Output of a DFT surrogate.

Crystal & Symmetry & Functional & Fraction of daylight transmitted by a 10-nm-thick film [%] \\
\hline
Ba$_2$PtMg$_6$ & P$\bar{6}$2m & ML-r²SCAN & 36.0 \\
AuNi$_2$Ga$_4$Zn$_4$ & C2/m & ML-r²SCAN & 18.8 \\
PtNiCrTi & Pmmm & ML-r²SCAN & 12.8 \\
RhSc$_6$Sb$_2$ & P$\bar{6}$2m & ML-r²SCAN & 40.7 \\
Zr$_{10}$Br$_5$Cl$_5$O$_4$ & P$\bar{1}$ & ML-r²SCAN & 43.0 \\
Ga$_5$MoSc$_2$ & I4mm & ML-r²SCAN & 16.9 \\
YCu$_3$Pt$_{12}$ & P4/mmm & ML-r²SCAN & 20.6 \\
AlRu$_2$Ga$_6$ & Immm & ML-r²SCAN & 22.1 \\
BiSr$_4$P$_2$ & I$\bar{4}$2d & ML-r2SCAN+rVV10 & 75.4 \\
Ni$_4$Ca$_{14}$Sr$_3$B$_8$C$_3$ & R$\bar{3}$m & ML-r²SCAN & 48.0 \\
PdO2 & Pa-3 & ML-r²SCAN & 40.9 \\
NiTi2MgPt2 & P4/nmm & ML-r²SCAN & 21.5 \\
AlIn6CoPd4Au6 & P21/m & ML-r²SCAN & 24.8 \\
Zr$_5$Yb$_6$Ba$_9$N$_{20}$ & P6$_3$/mmc & ML-r²SCAN & 70.6 \\
TlLi & Cmce & ML-r²SCAN & 23.2 \\
AlPdRhMg & F$\bar{4}$3m & ML-r²SCAN & 35.2 \\